# A fitted model's guesses for real and hypothetical materials (not calculations)

formula; symmetry; system; method; work function [eV]
ZnCo; P21/m, #11; (1 1 -2) facet; ML-DFT-r2SCAN; 4.60
Cs8NaPd6; R-3, #148; (11-23) facet; ML-DFT-r2SCAN; 1.77